1. rhombohedral DyOF, antisite F on the O sublattice ($\mathrm{F_{O}}$), at the chemical potential limit most favorable to the defect: ML-r2SCAN with HSE06 band edges (remark: further charges may be stable) ΔH$_{f}$ (E$_{F}$ = E$_{VBM}$ + E$_{g}$/2) -1.46 eV
2. monoclinic Al$_{2}$Cu$_{2}$TeS$_{3}$ in C2, Zn interstitial ($\mathrm{Zn_{i}}$): an ML model of the study of a defect (r2SCAN, against HSE06's band edges) (remark: further charges may be stable) E$_{form}$ (mid-gap Fermi level, growth conditions favoring the defect) 2.87 eV
3. LaPtAs in F-43m, La vacancy, in the growth that favours it most: ML-r2SCAN with HSE06 band edges (remark: further charges may be stable) ΔH$_{f}$ (E$_{F}$ = E$_{VBM}$ + E$_{g}$/2) 1.59 eV
4. tetragonal Ag$_{2}$La$_{2}$O$_{2}$TeSe in P4mm, I atom occupying a Te lattice site ($\mathrm{I_{Te}}$), at the chemical potential limit most favorable to the defect: ML-r2SCAN with HSE06 band edges (remark: further charges may be stable) ΔH$_{f}$ (E$_{F}$ = E$_{VBM}$ + E$_{g}$/2) 0.96 eV
5. orthorhombic Sc$_{2}$TeS$_{2}$ in Immm, Cu interstitial ($\mathrm{Cu_{i}}$): an ML model of the study of a defect (r2SCAN+rVV10, against HSE06's band edges) (remark: further charges may be stable) E$_{form}$ (mid-gap Fermi level, growth conditions favoring the defect) 0.04 eV
6. trigonal BaGeTeO$_{6}$ in P312, Cr atom occupying a Te lattice site ($\mathrm{Cr_{Te}}$), at the chemical potential limit most favorable to the defect: ML-r2SCAN with HSE06 band edges (remark: further charges may be stable) ΔH$_{f}$ (E$_{F}$ = E$_{VBM}$ + E$_{g}$/2) 2.58 eV
7. orthorhombic CdSrB$_{8}$O$_{14}$ in Pmn2$_{1}$, H interstitial ($\mathrm{H_{i}}$): an ML model of the study of a defect (r2SCAN, against HSE06's band edges, with one trapped carrier's self-interaction removed) (remark: further charges may be stable) E$_{form}$ (mid-gap Fermi level, growth conditions favoring the defect) 1.26 eV
8. ZrSc<sub>2</sub>HgSe<sub>6</sub> in Cc, No. 9, Se monovacancy, in the growth environment that most promotes this defect: ML-r2SCAN with HSE06 band edges (remark: further charges may be stable) ΔH$_{f}$ (E$_{F}$ = E$_{VBM}$ + E$_{g}$/2) 1.39 eV
9. monoclinic BiSbO$_{4}$ in C2/c, Sm atom occupying a Bi lattice site ($\mathrm{Sm_{Bi}}$), at the chemical potential limit most favorable to the defect: ML-r2SCAN with HSE06 band edges (remark: further charges may be stable) ΔH$_{f}$ (E$_{F}$ = E$_{VBM}$ + E$_{g}$/2) 0.44 eV
10. hexagonal SiC in P6$_{3}$mc, F interstitial ($\mathrm{F_{i}}$): an ML model of the study of a defect (r2SCAN, against HSE06's band edges, with one trapped carrier's self-interaction removed) (remark: further charges may be stable) E$_{form}$ (mid-gap Fermi level, growth conditions favoring the defect) 5.33 eV
11. TlTaS3 in Pnma, Os on Ta's site, in the growth that favours it most: ML-r2SCAN with HSE06 band edges (remark: further charges may be stable) ΔH$_{f}$ (E$_{F}$ = E$_{VBM}$ + E$_{g}$/2) 1.24 eV
12. monoclinic Lu$_{2}$O$_{4}$ in C2/m, Na interstitial ($\mathrm{Na_{i}}$): an ML model of the study of a defect (r2SCAN, against HSE06's band edges) (remark: further charges may be stable) E$_{form}$ (mid-gap Fermi level, growth conditions favoring the defect) 2.19 eV
13. monoclinic Ba$_{3}$Te$_{2}$S in Cc, K atom occupying a Ba lattice site ($\mathrm{K_{Ba}}$), at the chemical potential limit most favorable to the defect: ML-r2SCAN+rVV10 with HSE06 band edges (remark: further charges may be stable) ΔH$_{f}$ (E$_{F}$ = E$_{VBM}$ + E$_{g}$/2) 0.12 eV
14. NaPrTe2 in Fd-3m, Yb on Na's site, in the growth that favours it most: ML-r2SCAN+rVV10 with HSE06 band edges (remark: further charges may be stable) ΔH$_{f}$ (E$_{F}$ = E$_{VBM}$ + E$_{g}$/2) -0.61 eV
15. triclinic Rb$_{3}$GePSe$_{7}$ in P-1, S atom occupying a Se lattice site ($\mathrm{S_{Se}}$), at the chemical potential limit most favorable to the defect: ML-r2SCAN+rVV10 with HSE06 band edges (remark: further charges may be stable) ΔH$_{f}$ (E$_{F}$ = E$_{VBM}$ + E$_{g}$/2) -0.01 eV
16. Ca3PbS4 in I-43m, N on S's site: an ML model of the study of a defect (r2SCAN, against HSE06's band edges, with one trapped carrier's self-interaction removed) (remark: further charges may be stable) E$_{form}$ (mid-gap Fermi level, growth conditions favoring the defect) 2.29 eV